Properties predicted by machine learning for known or invented materials (not calculations)

[ML-HSE06 with spin–orbit coupling] AlAs0.5625P0.25Sb0.1875/Hg0.3125Zn0.6875S on GaP(110) (remark: this method failed a lab check): valence band offset ΔEv (positive if lower in the second layer) = 1.20 eV
[ML-HSE06 with spin–orbit coupling] InAs/In0.1875Al0.8125As on InP(001) (remark: this method failed a lab check): valence band offset ΔEv (positive if lower in the second layer) = 0.47 eV